Crystal	Symmetry	Functional	Bulk elastic modulus [GPa]
Ag₂HgSnTe₄ (silver mercury tin telluride)	P2₁	ML-r2SCAN	38
RhTa63	Fmm2	ML-r2SCAN	213
CrNiRhO (chromium nickel rhodium oxide)	Pmm2	ML-r2SCAN	174
Ti-W-Mn compound TiW₃Mn₄	P1	ML-r2SCAN	176
InMo₃N₅ (indium molybdenum nitride)	Cm	ML-r2SCAN	145
C₂₆H₃₈N₆Ni	C2/m	ML-r²SCAN+rVV10	12
ZrSnGe	P-1	ML-r2SCAN	99
Sr7BaRh2O12	R32	ML-r2SCAN	103